A fitted model's guesses for materials that may not exist (not first-principles results)

According to ML-r2SCAN meta-GGA, an orthorhombic LiSbCaS4(011) slab (No. 74) (from the bulk band edges) has an ionization potential (IP) of 5.44 eV. According to ML-r2SCAN with HSE06 band edges, a substitutional N impurity at the O site in monoclinic LaY7O12 (No. 15) (remark: further charges may be stable) has a (0/-) CTL above the VBM of 2.32 eV.